Surrogate-model predictions (not calculations):

ML-r2SCAN run on Sr₂CaMg₅In₁₀Au₂₁ in P31m finished: E_form (SOC) = -0.46 eV per atom
ML-r2SCAN+rVV10 run on Pa₆PdPt in Amm2 finished: E_form (SOC) = -0.32 eV per atom